Predictions of a model fitted to DFT for materials that may not exist (not simulated directly)

Task: estimate the ML-r²SCAN+rVV10 result for Co1 Fr2 P2 (P-1).
Answer: B_0 22.7 GPa

Q: What does ML-r²SCAN give for Sc2NbS5 (R3m)?
A: The B_0 is 37.7 GPa.

Task: estimate the ML-r²SCAN result for Ag1 Mg4 O16 Ti5 (P1).
Answer: B_0 151 GPa

Task: estimate the ML-r²SCAN result for Ba1 Cr3 Ga5 Ir6 Zn3 (Amm2).
Answer: B_0 117 GPa